crystal & space group & method & remark & current spin polarization [%] \\
\hline
Zn$_3$Ru$_4$Rh$_4$Au & R3m, rhombohedral & ML-r²SCAN & - & 8 \\
Nd$_2$Mg$_6$Fe$_3$Co$_{20}$Si$_6$ & Cmmm, orthorhombic & ML-r²SCAN & 4f moments left out & 65 \\
La$_2$YNi & Pnma, orthorhombic & ML-r²SCAN & - & 1 \\
Zr2Co2Zn & Immm & ML-r²SCAN & - & 18 \\
Ag$_4$MnBr$_6$F & F$\bar{4}$3m, cubic & ML-r2SCAN+U+rVV10 & - & 99 \\
Zr$_{13}$Si$_2$Os$_6$C$_2$ & P1, triclinic & ML-r²SCAN & - & 4 \\
V$_2$WAu$_2$C$_2$ & P6$_3$/mmc, hexagonal & ML-r²SCAN & - & -1 \\
Ni$_7$Hf$_6$ & R$\bar{3}$m, rhombohedral & ML-r²SCAN & - & 5 \\
BaLaCo$_4$P$_4$ & P4/mmm, tetragonal & ML-r²SCAN & - & 21 \\
K$_3$CuU$_2$S$_6$ & C2/m, monoclinic & ML-r2SCAN+rVV10 & - & 100 \\
Nb$_2$Co$_3$Pt$_3$ & Pmmm, orthorhombic & ML-r²SCAN & - & -31 \\
Sr$_3$Mg$_2$Ga$_2$Cu$_3$ & Im$\bar{3}$, cubic & ML-r²SCAN & - & 3 \\
SrCa$_2$SiRu & I4/mmm, tetragonal & ML-r²SCAN & - & 0 \\
HfCr3P2 & C2/m & ML-r²SCAN & - & -5 \\
TiVCrC & I4/mmm, tetragonal & ML-r²SCAN & - & -7 \\
Ca$_6$MnNi$_5$ & Immm, orthorhombic & ML-r²SCAN & - & 22 \\
CuCrLuS$_4$ & Imma, orthorhombic & ML-r²SCAN & - & 71 \\
CoIn$_4$Pt$_4$ & I4/mmm, tetragonal & ML-r²SCAN & - & 34 \\
La$_4$Re$_6$O$_{19}$ & I23, cubic & ML-r²SCAN & - & -10 \\
Sc$_5$Cr$_4$In & P4/mmm, tetragonal & ML-r²SCAN & - & 5 \\
HoScOs & P$\bar{6}$2m, hexagonal & ML-r²SCAN & 4f moments left out & 3 \\
MoVIr$_2$ & P4/mmm, tetragonal & ML-r²SCAN & - & 0 \\
VPtGa & Cmmm, orthorhombic & ML-r²SCAN & - & -2 \\
Zn$_{14}$CrGa$_7$Ni$_{42}$Ge$_3$ & Cm, monoclinic & ML-r²SCAN & - & 18 \\
Eu$_2$InSi & P$\bar{6}$m2, hexagonal & ML-r²SCAN & - & -6 \\
Mg$_2$HfMn$_9$ & R$\bar{3}$m, rhombohedral & ML-r²SCAN & - & 14 \\
HfTi$_2$Ir$_2$RuO$_{12}$ & P$\bar{3}$m1, trigonal & ML-r²SCAN & - & -62 \\
KEuH$_3$ & Pm$\bar{3}$m, cubic & ML-r²SCAN & - & 97 \\
WV2Cr & F-43m & ML-r²SCAN & - & -8 \\
KCuIrCl$_6$ & P4$_2$nm, tetragonal & ML-r²SCAN & - & -100 \\
Ba$_2$NiGa & Amm2, orthorhombic & ML-r2SCAN+rVV10 & - & 1 \\
MgTa$_5$GaCuPd$_4$ & C2, monoclinic & ML-r²SCAN & - & 2 \\